| Crystal | Symmetry | Case | Functional | Remark | Result |
|---|---|---|---|---|---|
| Nd$_{6}$CO$_{7}$ | P312, #149 | - | ML-r2SCAN+U | - | shear modulus G 54 GPa |
| crystalline AgNi on amorphous HfSiO4 with 7 O/nm² between them | - | - | ML-r2SCAN meta-GGA | a learned potential made the glass | unrelaxed W$_{sep}$ 1.66 J m-2 |
| (0001) Sc$_{3}$MgRh$_{4}$ surface | R$\bar{3}$m, #166 | - | ML-r2SCAN meta-GGA | - | work function Φ 3.74 eV |
| Ga$_{4}$Fe$_{2}$O$_{9}$ | P$\bar{3}$c1, #165 | - | ML-HSE06 hybrid DFT | - | electronic dielectric constant 4.53 |
| single-layer Bi$_{2}$Te$_{3}$ on an Y (0001) electrode | - | - | ML-r2SCAN+rVV10 with HSE06 band edges | this method failed a lab check | barrier height Φ$_{Bn}$ -0.68 eV |
| olivine Mg$_{2}$GeO$_{4}$ | - | H in an interstitial position, Δμ at the growth limit of lowest defect ΔH$_{f}$ | ML-r2SCAN with HSE06 band edges | further charges may be stable | formation energy for E$_{F}$ in the middle of the band gap 0.66 eV |
| YPd$_{2}$Cu$_{7}$Ga$_{3}$ | Imm2, #44 | - | ML-r2SCAN meta-GGA | - | predicted band gap E$_{g}$ 0.00 eV |
| (110) Se$_{2}$VAl surface | Fm$\bar{3}$m, #225 | - | ML-r2SCAN+rVV10 | - | work function Φ 4.36 eV |